We used a machine-learned model to estimate what the named method would give for every value below; these are not calculations or measurements. Some random noise has been added.

In the estimated HSE06 description of Ca on the Ge sublattice adjacent to substitutional Ni on the Ge site in germanium, the neutral-pair binding energy (positive when the pair is more stable than its separate neutral parts) is 1.8 eV.
Checked the estimated HSE06 trap binding energy (last interstitial only, all species neutral, positive if trapped) for one N atom in an interstitial position bound to a monovacancy with three As substituted in its first shell in Si and got 1.6 eV.
Here the segregation energy (best interface site versus semiconductor bulk, negative values favour pile-up) for the Na_i defect in the interfacial region of V3Pt/Ge(111) (remark: an idealized interface) is given by estimated r2SCAN as about -0.5 eV.
Using estimated HSE06, we find that the neutral complex binding energy for a single Fe atom replacing Te and the Zr-on-Te substitution in adjacent positions in the monolayer MoTe2 lattice is 1.21 eV.
What does estimated HSE06 give for the neutral-interstitial binding energy of silicon containing Hf at an interstitial site attached to a vacancy with two N on neighbouring lattice sites? 3.63 eV.
For Nb at an interstitial site with the Cu interstitial as its nearest neighbour in wurtzite GaN (remark: all defects neutral), the estimated HSE06 pair binding energy is 1.1 eV.
The estimated r2SCAN prediction for the bulk-to-interface segregation energy of the Al_i defect located at the Si(111)/Pt2Ge boundary (remark: an idealized interface) is about -3.0 eV.
As for the Nb(110)/anti-CdI2-type Ta2C(0001) junction incorporating 3.0e14 C atoms per square centimetre (remark: not checked against measurements), the interfacial work of separation with estimated r2SCAN comes out at about 5.25 J/m².
In the case of the interface between Ru(0001) and Pd-ended delafossite-type PdCoO2(0001) containing a sheet density of 6.3e14 S atoms per cm² (remark: this method has passed no lab check, and failed one on pairs that react), the relaxed work of separation (cost per unit area of detaching the film, with the impurity on the more favourable face) from estimated r2SCAN+rVV10 is 3.09 J/m2.
Estimated r2SCAN puts the interfacial work of separation for an overlayer of Ru(0001) on baryte-type BaSO4(100) with 1.0e15 atoms/cm² of Si at the buried interface (remark: not checked against measurements) at 0.30 J/m².
Our estimated HSE06 estimate of the binding energy (cost of moving the two defects far apart, all species neutral) for a pair of adjacent defects in silicon comprising substitutional Re and the N-on-Si substitution is about 2.0 eV.
Using estimated HSE06, we find that the defect-pair binding energy (all species neutral, positive for attraction) for Na at an interstitial site as a nearest neighbour of Ti at an interstitial site in germanium is about 0.8 eV.
For SiGe, ordered as zinc blende (the real alloy is random) with the Ni-on-Ge substitution sitting right next to substitutional B on the Ge site (remark: all defects neutral), the defect-defect binding energy expected from estimated HSE06 is -0.09 eV.
With exchange and correlation described by estimated r2SCAN+rVV10, the interfacial work of separation for Na(110) on LaAlO3(10-10) (rhombohedral perovskite structure) with 13.6 O atoms per square nanometre where the two meet (remark: this method failed a lab check: a work of adhesion's change between two substrates) is 0.5 J/m².
System: TiN(001) on Ta-ended Ta2AlC(0001) (211 MAX structure) with 1.0e15 atoms/cm² of Cr where the two meet (remark: this method has passed no lab check, and failed one on pairs that react); functional: estimated r2SCAN+rVV10; work of separation (relaxed, with the impurity staying on whichever surface gives the lower energy): 3.8 J/m2.
Note that the estimated r2SCAN+rVV10 work of separation for an overlayer of TiN(001) on molybdenum disilicide-type WSi2(001) with N at 1/2 monolayer coverage at the buried interface (remark: this method has passed no lab check, and failed one on pairs that react) is 0.6 J/m².
